{"formula": "C7H7NO3S", "sg": "P-1", "xc": "ML-r2SCAN+SOC", "conduction spin splitting [meV]": 0.0}
{"formula": "Ga4SrO7", "sg": "Pnma, no. 62", "xc": "ML-r2SCAN+SOC", "conduction spin splitting [meV]": 0.0}
{"formula": "CdCa2Sb2", "sg": "P2_1/c, no. 14", "xc": "ML-r2SCAN+SOC", "conduction spin splitting [meV]": 0.0}
{"formula": "Au4At3Cl", "sg": "Cmm2, no. 35", "xc": "ML-r2SCAN+SOC", "conduction spin splitting [meV]": 50.1}